In place of calculations or measurements, all entries below give a machine-learned model's estimate of what the named method would yield. Some random noise has been added.

The ML-predicted r2SCAN+rVV10 number for the relaxed separation work of B-ended aluminium diboride-type ZrB2(0001) covered first with magnesium at an areal density of 6.7 nm^-2 and then with Sb(0001) (remark: this method has passed no lab check, and failed one on pairs that react) is about 1.89 J m-2.
In the ML-predicted r2SCAN+rVV10 description of Au(001) on rock salt-type TiN(001) with 8.7e14 atoms/cm² of chlorine trapped beneath the film (remark: this method has passed no lab check, and failed one on pairs that react), the film-substrate work of separation (including relaxation, with the impurity remaining on the surface where it is more stable) is 0.63 J m-2.
ML-predicted r2SCAN+rVV10 predicts the relaxed work of separation (impurity left on the energetically preferred surface) for delafossite-type PtCoO2(01-12) coated with CuPd(110), with an amount of boron equivalent to 0.62 ML at the boundary (remark: this method has passed no lab check, and failed one on pairs that react) to be about 3.2 J m-2.
Density functional theory with ML-predicted r2SCAN+rVV10 puts the work of separation for Re(0001) on anti-anatase-type Mo2N(001) with sulfur at a coverage of 0.20 ML trapped beneath the film (remark: this method has passed no lab check, and failed one on pairs that react) at 2.5 J m-2.
